Machine-learning estimates, not calculations

| Compound | Space group | Case | Theory | Remark | Result |
|---|---|---|---|---|---|
| wurtzite GaN | - | nearest-neighbor pair of a Mn interstitial and a F_i interstitial | ML-HSE06 | shallow levels aren't counted | +1/0 ionization level above the VBM 2.09 eV |
| β-Ga2O3 | - | Na on Ga's site next to Re on Ga's site | ML-estimated HSE06 | shallow levels aren't counted | transition level for 0/-1 relative to the VBM 3.28 eV |
| wurtzite AlN | P63mc | Na at a site normally held by Al paired with substitutional Si on the Al site at nearest-neighbour distance | surrogate HSE06 | shallow levels aren't counted | +2/+1 ionization level above the VBM 0.02 eV |
| zinc-blende InP | F-43m | V_In vacancy beside Sb replacing an In atom | estimated HSE06 | shallow levels aren't counted | E(+1/0) − E_VBM 0.19 eV |
| bulk hexagonal BN | - | substitutional P on the N site next to the Ni_B substitutional defect | surrogate HSE06 | shallow levels aren't counted | transition level above valence band (-2/-3) 5.28 eV |
| zinc-blende ZnSe | F-43m | Mn on Zn's site next to interstitial Li | estimated HSE06 | shallow levels aren't counted | thermodynamic +1/0 level above the valence band 1.4 eV |
| monoclinic ZrO2 | P21/c | nearest-neighbor pair of a Nb atom occupying a Zr site and substitutional Cd on the Zr sublattice | ML-HSE06 | shallow levels aren't counted | (0/-1) level measured from the valence band maximum 0.99 eV |
| bixbyite In2O3 | Ia-3 | N_O substitution next to selenium at an oxygen site | surrogate HSE06 | shallow levels aren't counted | E(+5/+4) − E_VBM 0.43 eV |
| SiGe, ordered as zinc blende (the real alloy is random) | - | single N atom replacing Si adjacent to B substituting for Ge | estimated HSE06 | shallow levels aren't counted | thermodynamic charge transition level (0/-1) from the valence band 0.67 eV |
| α-quartz SiO2 | - | extra, interstitial Fe atom next to an extra, interstitial O atom | estimated HSE06 | shallow levels aren't counted | transition level above valence band (-1/-2) 6.72 eV |
| cuprite Cu2O | - | P substituting for Cu beside a Mn_Cu substitution | ML-HSE06 | shallow levels aren't counted | transition level above valence band (+2/+1) 0.65 eV |
| baddeleyite-type HfO2 | - | As substituting for O paired with substitutional Ti on the Hf sublattice | estimated HSE06 | shallow levels aren't counted | thermodynamic -2/-3 level above the valence band 5.67 eV |